## Ca8AsPo5 (Pm-3m)
ML-r2SCAN results
bare plasma frequency ωpl: 1.66 eV

## ScMn2As9Rh2Pb6 (Pmma)
ML-r2SCAN results
bare plasma frequency ωpl: 2.73 eV

## InIrCoMo (F-43m)
ML-r2SCAN results
bare plasma frequency ωpl: 2.79 eV

## Ag3Fe3Y8 (Pmmm)
ML-r2SCAN results
bare plasma frequency ωpl: 1.94 eV

## WTiZrN4 (P-43m)
ML-r2SCAN results
bare plasma frequency ωpl: 3.23 eV

## Sn2ScMgCa2 (P4/nmm)
ML-r2SCAN, from the Fermi surface results
direction-averaged plasma frequency: 1.74 eV

## Y4HfAs5 (I4/mmm)
ML-r2SCAN results
bare plasma frequency ωpl: 3.20 eV

## ReGe2 (Pbcm)
ML-r2SCAN, from the Fermi surface results
direction-averaged plasma frequency: 2.79 eV

## InMgSc2 (P4/mmm)
ML-r2SCAN results
bare plasma frequency ωpl: 3.12 eV

## RhNb5V4 (P4/mmm)
ML-r2SCAN results
bare plasma frequency ωpl: 4.77 eV

## IrRh6RuV (Fmm2)
ML-r2SCAN results
bare plasma frequency ωpl: 5.13 eV

## B2HfTaS6 (R-3m)
ML-r2SCAN results
bare plasma frequency ωpl: 2.21 eV

## AuPt2Pd (P2/m)
ML-r2SCAN results
bare plasma frequency ωpl: 6.24 eV

## Ga4Pd2IrBa (R-3m)
ML-r2SCAN results
bare plasma frequency ωpl: 4.46 eV

## In5Ca4KGeSb7 (Immm)
ML-r2SCAN+rVV10 results
bare plasma frequency ωpl: 2.58 eV

## Pd7InP2 (I4/mmm)
ML-r2SCAN results
bare plasma frequency ωpl: 4.42 eV